Within ML-DFT-r2SCAN, C6O4B2N2SeCl6 (P-1) is found to have an electronic permittivity by r2SCAN of 3.04.
CdLuSbSe (P3m1, no. 156) was studied in ML-DFT-r2SCAN, where its electronic permittivity by r2SCAN equals 10.3.
PtSnTi (F-43m, no. 216) was studied in ML-DFT-r2SCAN, where its electronic permittivity equals 18.2.
Al3Be18CrO24 (P-31m, no. 162) was studied in ML-HSE06, on the structure from r2SCAN+U, where its electronic permittivity equals 3.03.
Within ML-DFT-r2SCAN, C4N4S3 (P21/m, no. 11) is found to have an electronic permittivity by r2SCAN of 3.69.
Within ML-DFT-r2SCAN, BGa7Gd8Ge2O28 (P1, no. 1) is found to have an electronic permittivity by r2SCAN of 4.05.
GaO4V (P-1, no. 2) was studied in ML-DFT-HSE06, where its electronic permittivity equals 3.72.
Ba2Ga2O7Sn (P21, no. 4) was studied in ML-DFT-HSE06, where its electronic permittivity equals 3.20.
Within ML-DFT-HSE06, Ba4Fe2I5S4 (I4/m, no. 87) is found to have an electronic permittivity of 4.83.
Ag2Al15K6Li9P2S34 (I-4, no. 82) was studied in ML-DFT-r2SCAN, where its electronic permittivity by r2SCAN equals 4.08.
Within ML-DFT-r2SCAN, BaCuScSe3 (C2/m, no. 12) is found to have an electronic permittivity by r2SCAN of 7.93.
C4H12O3P2 (C2/c, no. 15) was studied in ML-r2SCANh, where its electronic permittivity equals 2.32.
Within ML-DFT-HSE06, Sr2CaWO6 (P21/c) is found to have an electronic permittivity of 3.79.
InPS2Se2 (P1, no. 1) was studied in ML-DFT-HSE06, where its electronic permittivity equals 5.69.
AlAsFNaO4 (C2/c, no. 15) was studied in ML-DFT-r2SCAN, where its electronic permittivity equals 2.71.
Se3Tl2 (Pnma, no. 62) was studied in ML-DFT-HSE06, where its electronic permittivity equals 11.9.